Neural-network predictions (not simulated directly):

compound, symmetry, case, functional, remark, result
Ni4Ga3Sn intermetallic, Im-3m, -, ML-r2SCAN+rVV10, -, states at Fermi level 0.365 per eV per atom
ScIr2In9 intermetallic, P6/mmm, -, ML-DFT-r2SCAN, -, least unscreened plasma energy over polarisations 2.85 eV
Rb2GeFBr3, I4mm, -, ML-r2SCAN+rVV10 shifted to the HSE06 gap, -, birefringence at long wavelengths 0.33
ZrAgBiPbO6, P3m1, -, ML-r2SCAN shifted to the HSE06 gap, -, direct absorption at 589 nm 0.0 per μm
La5V3Sb6O6, Pnma, -, ML-r2SCAN+U, -, magnetisation 0.035 T
zirconium aluminum carbide ZrAl8C7, R-3m, at a temperature of 300 K, ML-DFT-r2SCAN, -, frequency below which heat is carried (50%) 142 cm-1
calcium tin oxide Ca3Sn2O7, I4/mmm, -, ML-r2SCANh, -, density 4.95 g/cm³
IrAsS, P21/c, -, ML-r2SCAN shifted to the HSE06 gap, -, direct absorption at 589 nm 0.0 per μm
CeGdZn2As2O2, P4mm, -, ML-DFT-r2SCAN, -, elastic constant (C33) 107 GPa
Hf4Fe intermetallic, I4/mmm, -, ML-DFT-r2SCAN, -, density 13.1 g/cm³
nickel vanadium oxide Ni3VO4, P2/c, -, ML-DFT-r2SCAN, -, mean field temperature 560 K
LaAlTeO6, P-31c, -, ML-r2SCAN+rVV10 shifted to the HSE06 gap, -, refractive index at 589 nm 1.86
lanthanum rhodium phosphide LaRhP2, Cmcm, -, ML-DFT-r2SCAN, -, universal anisotropy index 0.140
Ba4Ge4Te4Se21S3, P4mm, -, ML-DFT-r2SCAN, -, total infrared intensity 5290 km/mol
praseodymium zirconium iron oxide PrZr3Fe4O12, Im-3, -, ML-DFT-r2SCAN, 4f moments left out, magnon bandwidth 62 meV
Lu2(CN2)3, P6/mmm, -, ML-DFT-r2SCAN, -, predicted least direct gap 3.87 eV